These calculated values have been blurred a little, so none is exact.

For the interface of Si0.5Ge0.5 on Si(001) (remark: the alloy is an ordered stand-in), the valence band offset ΔEv (positive if lower in Si) expected from approximate r2SCAN is 0.4 eV.
Here the partition energy in In0.5Ga0.5P relative to GaAs for cadmium substituted for gallium or indium at the interface between In0.5Ga0.5P and the GaAs(001) substrate (1.56×10¹⁴ per cm²) is given by approximate r2SCAN as about 0.0 eV.
The approximate r2SCAN prediction for the rigid work of separation of crystalline ScTaN2/Al2O3, with 4.5 O/nm² at the interface (remark: a learned potential made the glass) is about 3.32 J/m².
For reference, the approximate r2SCAN migration energy barrier along the [0 0 1] direction for Cr migration by the interstitial mechanism in SnO2 (P42/mnm, rutile, charge +3, unpaired electrons: 3) (remark: By the program's test, r2SCAN's top is a crossing of two electronic states, and not a smooth saddle) is 1.83 eV.
For a system consisting of substitutional Al on the Ga site at the InAs/GaSb(001) interface (1.33×10¹⁴ per cm²), the approximate HSE06 dopant energy at the interface relative to that in bulk GaSb is 0.03 eV.
When P substituting for Si in plane 4 (site 1, 4 Si neighbors) at the a-Ti0.33Si0.67/Si interface, sample 1 is treated with approximate r2SCAN (VASP, relaxed), the dopant segregation energy referenced to the bulk is -0.50 eV.
As for Tl in place of Ge or Si at the interface of Ge on Si(001) (1.69×10¹⁴ per cm²), the energy of segregation from the silicon interior to the interface with approximate HSE06 comes out at -0.51 eV.
Q: What is the approximate r2SCAN dopant energy at the interface relative to that in bulk GaAs for scandium substituted for aluminum or gallium at the interface between Al0.25Ga0.75As and the GaAs(001) substrate (0.78×10¹⁴ per cm²)? A: about -0.1 eV.
Note on rhombohedral InGaZnO4(11-20) contacted by tetragonal CuAl2(110) (remark: this method failed a lab check: a barrier's change between two metals on one substrate): hole barrier height with approximate r2SCAN+rVV10 with HSE06 band edges is 3.0 eV.
Method: approximate r2SCAN; property: (+/0) donor level above the valence band; structure: the Nb_Sn-Vac_Sn associate in tetragonal rutile SnO2 (remark: Nb_Sn–v_Sn(+1) can rearrange into a lower defect; the host may rearrange around Nb_Sn–v_Sn(+1); the host may rearrange around Nb_Sn–v_Sn(0); Nb_Sn–v_Sn can rearrange into a lower defect); value: about 0.53 eV.
We consider Ga on Zn's site next to Li on Zn's site in wurtzite ZnO (P63mc), for which the approximate r2SCAN energy of the lowest-lying structure found with net charge 0 and pair distance 4.56 Å, referenced to the closest pair is -0.09 eV.
Question: For Mg in place of Al or In at the interface of In0.5Al0.5As on InP(001) (0.72×10¹⁴ per cm²), what is the dopant energy at the interface relative to that in bulk In0.5Al0.5As in approximate r2SCAN? Answer: about -0.02 eV.
Our approximate HSE06+SOC estimate of the valence band offset ΔEv (positive if lower in Hg0.1875Zn0.6875Mg0.125Se) for InAs0.125P0.75Sb0.125/Hg0.1875Zn0.6875Mg0.125Se on InP(110) is about 0.8 eV.
Checked the approximate r2SCAN+rVV10 with HSE06 band edges electron barrier height for orthorhombic SrCaSn(001) contacted by orthorhombic Cu3Al(001) (remark: this method failed a lab check: a barrier's change between two metals on one substrate) and got about 0.38 eV.
